ML estimates for real and hypothetical materials (not first-principles results):

Task: estimate the ML-r²SCAN+U shifted to the HSE06 gap result for Co6MgO16Zn4 (#8).
Answer: Δn(λ → ∞) 0.250

Q: What does ML-DFT-HSE06 give for Cl2Li5S4Sb (#38)?
A: The predicted direct band gap with SOC is 3.41 eV.